Formula	Space group	Method	Young's modulus [GPa]
SrCu₃La₂	P6/mmm, #191	ML-r2SCAN	35.6
MgTlP	P4/nmm, #129	ML-r2SCAN	33.0
BaMg₂In₈	C2/m, #12	ML-r2SCAN	33.5
Li₁₇Zn₁₅N₁₆	Cmm2, #35	ML-r2SCAN	214
TaW₄N₄	I4/mmm, #139	ML-r2SCAN	514
La₉Pd₄Rh₅	P6̄m2, #187	ML-r2SCAN	57
CaMg₃Mn₈F₄₈	P1̄, #2	ML-r²SCAN+U+rVV10	45.4
Cd₅Te₄Se	P3m1, #156	ML-r2SCAN	36.1